Task: estimate the ML-HSE06 hybrid DFT result for a Si vacancy in GeSi2Te5 [P-1] (remark: further charges may be stable).
Answer: charge-state transition level (-/0) referenced to the VBM 0.61 eV

Q: What does ML-DD-RSH-CAM give for Ge on Se's site in CdSn3GeTe3Se2 [P3m1] (remark: further charges may be stable)?
A: The charge-state transition level (-/0) referenced to the VBM is 0.06 eV.

Task: estimate the ML-r²SCAN+rVV10 with HSE06 band edges result for a Te vacancy in BaCdTe2 [Cm] (remark: further charges may be stable).
Answer: charge-state transition level (-/0) referenced to the VBM 1.66 eV

Task: estimate the ML-DD-RSH-CAM result for a N vacancy in GaAl2N3 [Cc] (remark: further charges may be stable).
Answer: charge-state transition level (-/0) referenced to the VBM 4.67 eV